Surrogate-model predictions

Task: estimate the ML-predicted hybrid DFT (HSE06) result for Al on Si's site next to interstitial vanadium (V, which isn't a vacancy) in 4H-SiC (P63mc).
Answer: pairing energy for Al_Si^-1 + vanadium_i^+3 -> (Al_Si-vanadium_i)^+2 (positive if bound) 1.85 eV